| Crystal | Symmetry | Functional | Vibrational free energy at 600 K [meV per atom] |
|---|---|---|---|
| aluminum tantalum oxide AlTaO4 | #5 | ML-r2SCAN | -18 |
| barium strontium telluride BaSr2Te3 | #164 | ML-r2SCAN+rVV10 | -243 |
| magnesium indium fluoride Mg3In2F8 | #12 | ML-r2SCAN+rVV10 | -98 |
| Sr6MgSn(BO3)6 | R-3 | ML-r2SCAN | -17 |
| ordered Mg0.5Cd0.5Zr | #99 | ML-r2SCAN | -179 |
| tin scandium chloride SnScCl3 | #5 | ML-r2SCAN | -188 |
| Al3Co6Ge10N6Sc6 | #156 | ML-r2SCAN | -87 |
| iron manganese oxide FeMnO3 | #148 | ML-r2SCAN+U | -30 |
| CaV10O15 | Cmce | ML-r2SCAN+U | -29 |
| K6I5 | C2/m | ML-r2SCAN+rVV10 | -278 |
| Cu-Mn-Al-La compound Cu2MnAlLa4 | #107 | ML-r2SCAN+rVV10 | -226 |
| Mg2Ta3IrO11 | Cc | ML-r2SCAN | -35 |
| silver dysprosium zinc telluride AgDyZnTe3 | #63 | ML-r2SCAN+rVV10 | -239 |
| AsMgPSn | #24 | ML-r2SCAN+rVV10 | -138 |
| Ca6Sb6Te10Mo6Pt3 | R-3m | ML-r2SCAN | -191 |
| nickel germanide Ni2Ge | #62 | ML-r2SCAN | -141 |
| CeFO3Se | #190 | ML-r2SCAN+U | -83 |
| Al3PdNb | Pm-3m | ML-r2SCAN | -110 |
| Gd2Ge2O7 | P-1 | ML-r2SCAN | -54 |
| Ca2Fe3NiO15Rb3Sn | #164 | ML-r2SCAN+U | -73 |
| Eu-Ba compound EuBa | #63 | ML-r2SCAN | -308 |
| lucabindiite (As4ClKO6) | - | ML-r2SCAN+rVV10 | -95 |
| scandium tungsten nitride Sc2WN4 | #63 | ML-r2SCAN | -27 |
| terbium molybdenum nitride TbMoN3 | #15 | ML-r2SCAN | -48 |